Estimated by a model fitted to DFT

- α-GaN, sulfur-for-nitrogen substitution next to an interstitial beryllium atom (S(N)–Beᵢ): ML-predicted HSE binding energy E_b (positive if bound) for Fermi energy at mid-gap -1.13 eV
- rutile GeO₂ (P4₂/mnm), antimony-for-germanium substitution next to a scandium-for-germanium substitution (Sb(Ge)–Sc(Ge)): ML-estimated HSE binding energy E_b (positive if bound) for (Sb(Ge)-Sc(Ge))• from Sb(Ge)• + Sc(Ge)× 0.21 eV
- zinc-blende BAs (F-43m), manganese diffusing interstitially, neutral charge state: ML-HSE migration barrier 1.79 eV
- hexagonal BN (P6₃/mmc), V(N)-mediated I(N) diffusion, 3+ charge state: estimated HSE migration barrier 5.73 eV
- bixbyite In₂O₃, boron-for-indium substitution next to a molybdenum-for-indium substitution (B(In)–Mo(In)): estimated HSE binding energy E_b (positive if bound) for (B(In)-Mo(In))••• from B(In)× + Mo(In)••• 0.62 eV
- wurtzite AlN (P6₃mc), molybdenum diffusing interstitially, neutral charge state: surrogate r²SCAN migration barrier 2.41 eV
- rock-salt MgO (Fm-3m), cobalt diffusing interstitially, 3+ charge state: surrogate r²SCAN migration barrier 0.98 eV
- monoclinic HfO₂ (P2₁/c), calcium-for-hafnium substitution next to a phosphorus-for-hafnium substitution (Ca(Hf)–P(Hf)): ML-estimated HSE (remark: shallow levels aren't counted) (-1/+1) level relative to the valence band maximum 1.23 eV
- A-La₂O₃, carbon-for-lanthanum substitution next to an oxygen interstitial (C(La)–Oᵢ): ML-estimated HSE (remark: shallow levels aren't counted) (+2/+3) level's depth below the conduction band minimum 4.58 eV
- β-Ga₂O₃ (C2/m), V(O)-mediated C(O) diffusion, 2- charge state: estimated r²SCAN migration barrier 3.57 eV
- cubic Sc2O3 (Ia-3), Al on Sc's site next to Ti on Sc's site: ML-predicted HSE binding energy E_b (positive if bound) for neutral defects 0.07 eV
- fluorite-type NiSi₂ (Fm-3m), fluorine diffusing interstitially: ML-r²SCAN migration barrier 0.72 eV